Surrogate-model predictions

| Crystal | Space group | Case | Theory | Migration barrier [eV] |
|---|---|---|---|---|
| ordered crystalline InGaZnO₄ | P2/m, No. 10 | Pᵢ migration, q=-1 | ML-predicted r2SCAN | 1.07 |
| zinc-blende BN | F4̄3m, No. 216 | diffusion of the Na_B-V_B complex, q=-5 | estimated HSE06 | 3.4 |
| ZnO | - | Cuᵢ migration, q=+2 | surrogate r2SCAN | 0.54 |
| CdTe | - | diffusion of the Ge_Cd-V_Cd complex, q=0 | surrogate r2SCAN | 1.86 |
| ZrN | Fm-3m | Sc migration by the vacancy mechanism, rock-salt, on Zr's site, paired with a vacancy of Zr | ML-r2SCAN | 3.93 |
| MgO | - | Ptᵢ migration, q=0 | estimated r2SCAN | 0.86 |
| orthorhombic YF₃ | Pnma, No. 62 | Beᵢ migration, q=+2 | ML-estimated r2SCAN | 0.86 |
| SiC | F-43m | Zr migration by the vacancy mechanism, 3C, on C's site, paired with a vacancy of C, charge 0 | estimated HSE06 | 5.39 |
| cuprite Cu₂O | Pn3̄m, No. 224 | Wᵢ migration, q=+6 | estimated r2SCAN | 1.65 |
| rutile SnO₂ | P4₂/mnm, No. 136 | Feᵢ migration, q=+3 | ML-predicted HSE06 | 0.52 |
| Ge | - | diffusion of the Cr_Ge-V_Ge complex, q=+1 | surrogate r2SCAN | 1.12 |
| AlN | P63mc | Pt migration by the interstitial mechanism, wurtzite, charge +2 | ML-estimated HSE06 | 1.74 |
| AlAs | - | diffusion of the Si_As-V_As complex, q=-2 | surrogate r2SCAN | 2.68 |
| BeO | P63mc | P migration by the interstitial mechanism, wurtzite, charge -1 | ML-estimated r2SCAN | 1.5 |
| GaN | P63mc | Fe migration by the interstitial mechanism, wurtzite, charge +3 | estimated r2SCAN | 1.48 |
| β-Ga₂O₃ | C2/m, No. 12 | diffusion of the Na_Ga-V_Ga complex, q=-5 | surrogate HSE06 | 1.97 |
| rhombohedral YOF | R3̄m, No. 166 | Hfᵢ migration, q=+4 | estimated r2SCAN | 2.43 |
| GaSb | F-43m | S migration by the interstitial mechanism, zinc-blende, charge +2 | estimated HSE06 | 1.11 |
| diamond-cubic C | Fd3̄m, No. 227 | Crᵢ migration, q=+3 | ML-r2SCAN | 2.42 |
| Al | - | diffusion of the P_Al-V_Al complex | ML-predicted r2SCAN | 0.95 |
| zinc-blende BAs | F4̄3m, No. 216 | diffusion of the Mn_B-V_B complex, q=+2 | estimated r2SCAN | 3.77 |
| GaP | - | Naᵢ migration, q=+1 | ML-predicted r2SCAN | 1.04 |
| bulk 2H-MoS₂ | P6₃/mmc, No. 194 | Luᵢ migration, q=+1 | ML-estimated r2SCAN | 1.56 |
| zircon-type HfSiO₄ | I4₁/amd, No. 141 | Nᵢ migration, q=+1 | ML-estimated r2SCAN | 2.03 |